Calculated results with some random noise added

formula & space group & case & method & remark & result \\
\hline
monoclinic HfO2 & P21/c & Sc on Hf's site next to Si on Hf's site & approximate HSE06 & the host may rearrange around Sc_Hf(+1) & binding energy of the complex for (Sc$_\text{Hf}$-Si$_\text{Hf}$)$^{+2}$ from Sc$_\text{Hf}^{+1}$ + Si$_\text{Hf}^{+1}$ (positive = bound) 0.64 eV \\
corundum (Al$_{2}$O$_{3}$) & - & F$_\text{O}$–La$_\text{Al}$ center & approximate HSE06 & some electrons of F_O–La_Al(-2) may be the host's own & binding energy of the complex for E$_{F}$ at the CBM (positive = bound) 2.61 eV \\
4H-SiC & P6$_{3}$mc & As$_\text{Si}$–Vac$_\text{Si}$ center & approximate HSE06 & As_Si–v_Si(0) can rearrange into a lower defect; As_Si–v_Si can rearrange into a lower defect; v_Si can rearrange into a lower defect & binding energy of the complex for neutral pair from neutral constituents (positive = bound) 2.47 eV \\